Sc5Sn3 in contact with CdS(000-1) was studied in ML-r²SCAN with HSE06 band edges (remark: this method failed a lab check), where its electron Schottky barrier equals 0.07 eV.
Within ML-r²SCAN with HSE06 band edges, V3B2 in contact with BeTe(001) (remark: this method failed a lab check) is found to have an electron Schottky barrier of 1.91 eV.
BePd in contact with 6H-SiC(0001) was studied in ML-r²SCAN with HSE06 band edges (remark: this method failed a lab check), where its electron Schottky barrier equals 1.37 eV.
Within ML-r²SCAN with HSE06 band edges, Ga on 4H-SiC(0001) (remark: this method failed a lab check) is found to have an electron Schottky barrier of 1.35 eV.
LaSi in contact with SiGe(001) was studied in ML-r²SCAN with HSE06 band edges (remark: this method failed a lab check), where its electron Schottky barrier equals 0.44 eV.
Within ML-r²SCAN with HSE06 band edges, Sc5Si3 in contact with GaP(110) (remark: this method failed a lab check) is found to have an electron Schottky barrier of 1.00 eV.
Within ML-r²SCAN with HSE06 band edges, Ag3Sb in contact with AlN(0001) (remark: this method failed a lab check) is found to have an electron Schottky barrier of 2.03 eV.
PdCu3 in contact with AlGaAs2(001) was studied in ML-r²SCAN with HSE06 band edges (remark: this method failed a lab check), where its electron Schottky barrier equals 0.95 eV.
Ni3Ge in contact with CdZnTe2(001) was studied in ML-r²SCAN with HSE06 band edges (remark: this method failed a lab check), where its electron Schottky barrier equals 0.75 eV.
TaNi3 in contact with AlGaSb2(001) was studied in ML-r²SCAN with HSE06 band edges (remark: this method failed a lab check), where its electron Schottky barrier equals 0.54 eV.
Within ML-r²SCAN with HSE06 band edges, Zr3In in contact with c-BN(001) (remark: this method failed a lab check) is found to have an electron Schottky barrier of 3.08 eV.
Within ML-r²SCAN with HSE06 band edges, LaIr2 on AlGaN2(000-1) (remark: this method failed a lab check) is found to have an electron Schottky barrier of 2.43 eV.